Machine-learning estimates, not calculations

ML-predicted r2SCAN+rVV10 gives a film of Be(0001) on Ge(111) (remark: this method failed a lab check: work of separation) an ideal work of separation of 2.13 J m⁻². ML-predicted r2SCAN+rVV10 predicts that a film of CdTe(100) on LaP(100) has an ideal work of separation of 0.66 J m⁻². ML-predicted r2SCAN+rVV10 predicts that Pm-3m YPt3(100) on Fm-3m TiN(100) has an ideal work of separation of 2.94 J m⁻². ML-predicted r2SCAN+rVV10 gives a film of Cu(100) on NaN<sub>3</sub>(01-12) (remark: this method failed a lab check: work of separation) an ideal work of separation of 0.59 J m⁻².